ML-DFT (r2SCAN) predicts that cubic W2NbCr in #225 has an optical dielectric constant (real part, 633 nm) of 1.5.